Ta2C (0001) (P-3m1)/InF3 (0001) (R-3c) interface
functional: ML-r2SCAN+rVV10
remark: this method failed a lab check
separation work: 2.91 J/m²

CaO2H2 (0001) (P-3m1)/Cu2CdGeTe4 (001) (I-42m) interface
functional: ML-r2SCAN+rVV10
remark: this method failed a lab check
separation work: 0.32 J/m²

Fm-3m AgBr(100) on R-3c TeO3(01-12), fit 4
functional: ML-r2SCAN+rVV10
remark: this method failed a lab check
separation work: 0.92 J/m²

PbZrO3 (100) (Pbam)/Cu3Sn (100) (Pmmn) interface
functional: ML-r2SCAN+rVV10
remark: this method failed a lab check
separation work: 0.78 J/m²

Immm Na2PtO2(011) on P-62m CaP(10-10)
functional: ML-r2SCAN+rVV10
remark: this method failed a lab check
separation work: 1.14 J/m²

CuI (11-20) (P63mc)/HfS3 (001) (P21/m) interface
functional: ML-r2SCAN+rVV10
remark: this method failed a lab check
separation work: 0.18 J/m²

Cmc21 SrBi2Ta2O9(100) on Pm-3m CsPbCl3(110), fit 2
functional: ML-r2SCAN+rVV10
remark: this method failed a lab check
separation work: 0.67 J/m²

SrTiO3 (100) (Pm-3m)/TaIrTe4 (001) (Pmn21) interface
functional: ML-r2SCAN+rVV10
remark: this method failed a lab check
separation work: 0.42 J/m²

ErAuSn (110) (F-43m)/Sb2Te (0001) (P-3m1) interface
functional: ML-r2SCAN+rVV10
remark: this method failed a lab check
separation work: 1.11 J/m²

Cu (100) (Fm-3m)/AlTaO4 (001) (Pbcn) interface
functional: ML-r2SCAN+rVV10
remark: this method failed a lab check
separation work: 0.96 J/m²

TeO2 (101) (P41212)/GaBO3 (10-14) (R-3c) interface
functional: ML-r2SCAN+rVV10
remark: this method failed a lab check
separation work: 0.67 J/m²

Pm-3m YPd3(100) on I-42d AgInTe2(001)
functional: ML-r2SCAN+rVV10
remark: this method failed a lab check
separation work: 2.21 J/m²

Pm-3m Ti3AlC(100) on P-4m2 InGaP2(112) [zincblende (110)]
functional: ML-r2SCAN+rVV10
remark: this method failed a lab check
separation work: 2.09 J/m²

Cs (110) (Im-3m)/NbO (100) (Pm-3m) interface
functional: ML-r2SCAN+rVV10
remark: this method failed a lab check
separation work: 0.71 J/m²

I4/mmm TiGa3(101) on Fd-3m ScNi2(111)
functional: ML-r2SCAN+rVV10
remark: this method failed a lab check
separation work: 3.91 J/m²

MgH2 (100) (P42/mnm)/Ga2Te5 (100) (I4/m) interface
functional: ML-r2SCAN+rVV10
remark: this method failed a lab check
separation work: 0.24 J/m²

Li3NbO4 (110) (I-43m)/AlInN2 (010) (Pmc21) [wurtzite (10-10)] interface
functional: ML-r2SCAN+rVV10
remark: this method failed a lab check
separation work: 1.15 J/m²

Fm-3m SrS(100) on Fm-3m Cu(110), fit 3
functional: ML-r2SCAN+rVV10
remark: this method failed a lab check
separation work: 1.14 J/m²

TiSb2 (110) (I4/mcm)/InBr (010) (Cmcm) interface, fit 2
functional: ML-r2SCAN+rVV10
remark: this method failed a lab check
separation work: 0.54 J/m²

Ag (111) (Fm-3m)/CaUO4 (01-12) (R-3m) interface
functional: ML-r2SCAN+rVV10
remark: this method failed a lab check
separation work: 0.71 J/m²

CdZnTe2 (100) (P-4m2) [zincblende (110)]/MoS2 (0001) (P63/mmc) interface
functional: ML-r2SCAN+rVV10
remark: this method failed a lab check
separation work: 0.22 J/m²

C2/m TaAs2(10-1) on P-6m2 NbN(10-10)
functional: ML-r2SCAN+rVV10
remark: this method failed a lab check
separation work: 0.97 J/m²

Fe3C (011) (Pnma)/CaTiO3 (001) (Pnma) interface
functional: ML-r2SCAN+rVV10
remark: this method failed a lab check
separation work: 1.69 J/m²

Cmcm BaZnOS(010) on F-43m CdSe(110)
functional: ML-r2SCAN+rVV10
remark: this method failed a lab check
separation work: 0.47 J/m²

P63/mmc InSe(0001) on P42/mnm SnO2(100)
functional: ML-r2SCAN+rVV10
remark: this method failed a lab check
separation work: 0.27 J/m²

F-43m BeS(111)A on P63/mmc Al5Ge3N(0001), fit 2
functional: ML-r2SCAN+rVV10
remark: this method failed a lab check
separation work: 1.17 J/m²

CuI (110) (F-43m)/SnO2 (100) (P42/mnm) interface
functional: ML-r2SCAN+rVV10
remark: this method failed a lab check
separation work: 0.40 J/m²

YSi (001) (Cmcm)/BaMg2P2 (0001) (P-3m1) interface
functional: ML-r2SCAN+rVV10
remark: this method failed a lab check
separation work: 1.16 J/m²

Rh (111) (Fm-3m)/Cu2ZnSiS4 (010) (Pmn21) interface
functional: ML-r2SCAN+rVV10
remark: this method failed a lab check
separation work: 1.67 J/m²

Fm-3m AgCl(100) on I4/mmm Bi2O2Te(112)
functional: ML-r2SCAN+rVV10
remark: this method failed a lab check
separation work: 0.67 J/m²

P63/mmc PtSn(10-11) on R-3m KPrS2(10-14)
functional: ML-r2SCAN+rVV10
remark: this method failed a lab check
separation work: 1.13 J/m²

NbN (100) (Fm-3m)/RuSi (100) (P213) interface
functional: ML-r2SCAN+rVV10
remark: this method failed a lab check
separation work: 2.81 J/m²